Estimates for ideal, clean interfaces

WO<sub>3</sub> (001)/Cs<sub>2</sub>ZrCl<sub>6</sub> (100) stack by ML-predicted r2SCAN+rVV10 -> ideal work of separation 0.15 J m⁻²
Nb<sub>3</sub>Si (100)/ScAlN<sub>2</sub> (010) [wurtzite (10-10)] stack by ML-predicted r2SCAN+rVV10 (remark: this method failed a lab check: work of separation) -> ideal work of separation 2.93 J m⁻²
Fe (100)/KCl (110) stack by ML-predicted r2SCAN+rVV10 (remark: this method failed a lab check: work of separation) -> ideal work of separation 0.35 J m⁻²
LaScO<sub>3</sub> (010) covered by Pd (001) by ML-predicted r2SCAN+rVV10 (remark: this method failed a lab check: a work of adhesion's change between two substrates) -> ideal work of separation 1.52 J m⁻²
Cmcm ZrSi2(001) on Fm-3m ScS(100) by ML-predicted r2SCAN+rVV10 -> ideal work of separation 1.72 J m⁻²
Pm-3n Nb3Te(111) on P63/mmc AuSn(0001) by ML-predicted r2SCAN+rVV10 -> ideal work of separation 3.36 J m⁻²
Zr(0001) on KCl(001) (rock salt structure) by ML-predicted r2SCAN+rVV10 (remark: this method failed a lab check: a work of adhesion's change between two substrates) -> ideal work of separation 0.6 J m⁻²
Fm-3m ThSe(100) on Pm-3m ZrIr3(100) by ML-predicted r2SCAN+rVV10 -> ideal work of separation 3.63 J m⁻²